Estimates, from a fitted model

Columns: ML-estimated indentation hardness [GPa]; ML-estimated volume per atom [Å^3]; ML-estimated heat of formation [eV/atom]; ML-estimated θ_D [K]
CHfO4 9.5 10.17 -2.72 529
Pd21Zn25 4.51 14.37 -0.58 330
MgPt 3.36 15.41 -0.80 297
Cd2GaLiS4 2.05 22.4 -0.99 271
Al2Eu5N3 4.23 21.8 -0.97 275
Mo0.88Co0.12 7.2 15.05 0.02 430
Fe3Sc 4.96 13.73 -0.18 429
Pr0.01Gd2.99Sc1.994Ga3Se0.006O12 11.5 12.67 -3.28 483
Ta0.45Nb0.55C 15.9 10.96 -0.75 675
MnRhNiCr 2.13 12.90 -0.16 422
Al12Co4Er5Mg5Si6 6.5 17.23 -0.51 455
Hg0.85I0.15 0.453 28.2 -0.10 81.3
PdRb2S2 1.66 26.4 -1.06 216
K3S3Sb 0.74 30.2 -1.14 197
Pt4.99Rh1.01 0.81 14.87 0.02 253
B4FeGa 13.4 8.30 -0.16 719